Crystal & Method & Remark & Band offset VBM(first layer) − VBM(second layer) [eV] \\
\hline
junction between In$_{0.1875}$Ga$_{0.8125}$As$_{0.5625}$P$_{0.4375}$ and Zn$_{0.75}$Cd$_{0.25}$S$_{0.375}$Se$_{0.625}$ on a (110) GaP substrate & ML-HSE06 with spin–orbit coupling & this method failed a lab check & 0.94 \\
junction between Zn$_{0.3125}$Cd$_{0.6875}$Se and Si$_{0.0625}$Ge$_{0.8125}$Sn$_{0.125}$ on a (001) GaAs$_{0.9375}$P$_{0.0625}$ substrate & ML-HSE06 with spin–orbit coupling & this method failed a lab check & -1.44 \\
Al0.125Ga0.875As0.125P0.875/Zn0.25Mg0.75S on GaAs(110) & ML-HSE06 with spin–orbit coupling & this method failed a lab check & 2.02 \\
junction between In$_{0.25}$Al$_{0.125}$Ga$_{0.625}$As and In$_{0.1875}$Al$_{0.8125}$P on a (001) InP substrate & ML-HSE06 with spin–orbit coupling & this method failed a lab check & 0.58 \\
AlSb/InAs0.75Sb0.25 on AlSb(001) & ML-HSE06 with spin–orbit coupling & this method failed a lab check & -0.09 \\
junction between In$_{0.5}$Ga$_{0.5}$As$_{0.9375}$Sb$_{0.0625}$ and Hg$_{0.0625}$Mg$_{0.9375}$S$_{0.6875}$Te$_{0.3125}$ on a (001) AlAs$_{0.5625}$P$_{0.4375}$ substrate & ML-HSE06 with spin–orbit coupling & this method failed a lab check & 1.11 \\
junction between Si$_{0.3125}$Ge$_{0.6875}$ and GaP$_{0.6875}$Sb$_{0.3125}$ on a (001) Si$_{0.75}$Ge$_{0.25}$ substrate & ML-HSE06 with spin–orbit coupling & this method failed a lab check & 0.03 \\
In0.375Ga0.625As0.375Sb0.625/InP on InP0.625Sb0.375(001) & ML-HSE06 with spin–orbit coupling & this method failed a lab check & 0.66 \\
junction between Ge and Si$_{0.5625}$Ge$_{0.4375}$ on a (001) In$_{0.3125}$Al$_{0.6875}$P substrate & ML-HSE06 with spin–orbit coupling & this method failed a lab check & 0.52 \\
junction between Si$_{0.96875}$Sn$_{0.03125}$ and Si$_{0.875}$Sn$_{0.125}$ on a (110) Si$_{0.25}$Ge$_{0.75}$ substrate & ML-HSE06 with spin–orbit coupling & this method failed a lab check & -0.14 \\
Al0.875Ga0.125N/In0.3125Al0.25Ga0.4375N on GaN(0001) & ML-HSE06 with spin–orbit coupling & this method failed a lab check & -0.65 \\
junction between In$_{0.1875}$Ga$_{0.8125}$As$_{0.6875}$Sb$_{0.3125}$ and In$_{0.375}$Al$_{0.5625}$Ga$_{0.0625}$As on a (001) InP substrate & ML-HSE06 with spin–orbit coupling & this method failed a lab check & 0.58 \\
junction between Hg$_{0.0625}$Zn$_{0.9375}$Se$_{0.1875}$Te$_{0.8125}$ and Zn$_{0.5}$Cd$_{0.5}$Se$_{0.5625}$Te$_{0.4375}$ on a (001) InP substrate & ML-HSE06 with spin–orbit coupling & this method failed a lab check & 0.32 \\
junction between AlP and GaAs$_{0.625}$P$_{0.375}$ on a (001) GaAs substrate & ML-HSE06 with spin–orbit coupling & this method failed a lab check & -0.81 \\
junction between GaSb and In$_{0.5625}$Ga$_{0.4375}$As$_{0.125}$Sb$_{0.875}$ on a (001) InAs substrate & ML-HSE06 with spin–orbit coupling & this method failed a lab check & -0.10 \\
junction between Al$_{0.8125}$Ga$_{0.1875}$As$_{0.125}$P$_{0.875}$ and In$_{0.5}$Ga$_{0.5}$As on a (001) GaAs substrate & ML-HSE06 with spin–orbit coupling & this method failed a lab check & -0.90 \\
Al0.5Ga0.5As/Al0.125Ga0.875As0.625Sb0.375 on InAs(001) & ML-HSE06 with spin–orbit coupling & this method failed a lab check & -0.34 \\
junction between In$_{0.9375}$Ga$_{0.0625}$As$_{0.375}$P$_{0.625}$ and In$_{0.5625}$Al$_{0.4375}$P on a (001) InAs substrate & ML-HSE06 with spin–orbit coupling & this method failed a lab check & 0.17 \\
junction between GaP and Zn$_{0.875}$Mg$_{0.125}$S on a (001) GaAs substrate & ML-HSE06 with spin–orbit coupling & this method failed a lab check & 1.13 \\
In0.375Al0.4375Ga0.1875As0.4375Sb0.5625/AlAs0.25Sb0.75 on GaSb(110) & ML-HSE06 with spin–orbit coupling & this method failed a lab check & 0.11 \\
junction between In$_{0.25}$Al$_{0.75}$As and AlAs$_{0.8125}$Sb$_{0.1875}$ on a (001) Zn$_{0.625}$Cd$_{0.375}$Se substrate & ML-HSE06 with spin–orbit coupling & this method failed a lab check & -0.15 \\
junction between AlSb and AlAs$_{0.125}$Sb$_{0.875}$ on a (110) InAs substrate & ML-HSE06 with spin–orbit coupling & this method failed a lab check & 0.10 \\
In0.25Al0.75N/In0.25Al0.125Ga0.625N on GaN(0001) & ML-HSE06 with spin–orbit coupling & this method failed a lab check & -0.34 \\
junction between InP and In$_{0.75}$Ga$_{0.25}$P$_{0.625}$Sb$_{0.375}$ on a (001) InP substrate & ML-HSE06 with spin–orbit coupling & this method failed a lab check & -0.76 \\
junction between Ge and Si$_{0.15625}$Ge$_{0.71875}$Sn$_{0.125}$ on a (001) Ge$_{0.9}$Sn$_{0.1}$ substrate & ML-HSE06 with spin–orbit coupling & this method failed a lab check & 0.05 \\
junction between In$_{0.625}$Ga$_{0.375}$As$_{0.6875}$P$_{0.3125}$ and In$_{0.625}$Al$_{0.3125}$Ga$_{0.0625}$P on a (001) InP substrate & ML-HSE06 with spin–orbit coupling & this method failed a lab check & 0.36 \\
junction between Al$_{0.125}$Ga$_{0.875}$Sb and InAs$_{0.9375}$Sb$_{0.0625}$ on a (001) In$_{0.125}$Al$_{0.875}$Sb substrate & ML-HSE06 with spin–orbit coupling & this method failed a lab check & 0.42 \\
In0.1875Ga0.8125As0.25P0.75/GaAs0.25P0.75 on Al0.3125Ga0.6875P(001) & ML-HSE06 with spin–orbit coupling & this method failed a lab check & 0.10 \\
junction between GaAs$_{0.0625}$Sb$_{0.9375}$ and Cd$_{0.8125}$Mg$_{0.1875}$Se on a (001) InAs substrate & ML-HSE06 with spin–orbit coupling & this method failed a lab check & 1.58 \\
junction between In$_{0.8125}$Al$_{0.1875}$As$_{0.6875}$P$_{0.3125}$ and In$_{0.5}$Al$_{0.5}$As on a (001) InP substrate & ML-HSE06 with spin–orbit coupling & this method failed a lab check & 0.09 \\
AlAs0.6875Sb0.3125/In0.125Ga0.875As on InP(001) & ML-HSE06 with spin–orbit coupling & this method failed a lab check & -0.26 \\
junction between In$_{0.5}$Al$_{0.5}$As$_{0.8125}$Sb$_{0.1875}$ and AlAs$_{0.75}$P$_{0.25}$ on a (001) GaAs substrate & ML-HSE06 with spin–orbit coupling & this method failed a lab check & 0.89 \\